Output of a DFT surrogate for possibly hypothetical materials (not calculations):

Within ML-r2SCAN+rVV10, As/Te site exchange in As2TeS2 [P4/mbm, tetragonal] (charge: 0) is found to have an energy required to interchange two atoms on nearby lattice sites of 0.34 eV.

Within ML-r2SCAN+U, a (010) slab of La2BiBO8 [Cc, monoclinic] (from the bulk band edges) is found to have a valence band maximum below the vacuum level of 6.15 eV.

A (001) slab of Ac3Si2Se8Br [C2/c, monoclinic] (from the bulk band edges) was studied in ML-hybrid DFT (HSE06), where its valence band maximum below the vacuum level equals 6.07 eV.

Within ML-DFT (r2SCAN), SiGa4CO6 [F-43m, cubic] is found to have a predicted energy band gap of 3.06 eV.

a solid solution of fluorine in gold at a temperature of 750 K was studied in ML-DFT (r2SCAN), where its segregation free energy at grain boundaries (ΔF_seg) equals -0.43 eV.

Within ML-r2SCAN+rVV10, Ra21Zn7In2Te28Se3 [Pnma] is found to have a conduction-band effective mass of 0.53 m0.

Within ML-r2SCAN+rVV10 with HSE06 band edges, Fm-3m MnO(100) on P-6m2 InSe(0001) is found to have a VBO (MnO relative to InSe) of 0.38 eV.

Sn in Ag at 700 K was studied in ML-DFT (r2SCAN), where its segregation free energy at grain boundaries (ΔF_seg) equals -0.14 eV.

Within ML-hybrid DFT (HSE06), TiV7O16 [Pm, monoclinic] is found to have a predicted energy band gap of 1.53 eV.

Within ML-r2SCAN+rVV10, Y5DyS4 [Immm, orthorhombic] is found to have a plasma frequency ωp of 3.69 eV.

Within ML-DFT (r2SCAN), amorphous iron-cobalt-boron-carbon (69 at.% Fe, 15 at.% Co, 14 at.% B and 2 at.% C) (remark: a learned potential made the glass; the modulus is about 15% above a fully relaxed glass's) is found to have a Young's modulus (Y) of 167 GPa.

a Re (0001) coating on Si-ended FeSi-type CoSi (111) was studied in ML-r2SCAN+rVV10 (remark: this method failed a lab check), where its interface separation energy equals 4.36 J/m^2.

Tl2SeO6 [Amm2] was studied in ML-DFT (r2SCAN), where its bulk modulus B equals 110 GPa.

The (10-1) surface of MnAlPd6 [P2/m] was studied in ML-RPBE, where its DFT-RPBE CO adsorption energy equals -1.31 eV.

A (21-1) slab of SrBi4ZnO12 [P2_1/m, monoclinic] was studied in ML-r2SCAN+rVV10, where its valence band maximum below the vacuum level equals 6.97 eV.

Within ML-hybrid DFT (HSE06), Er2WO6 [P4_2/mnm, tetragonal] (remark: 4f levels left out) is found to have a predicted energy band gap of 4.21 eV.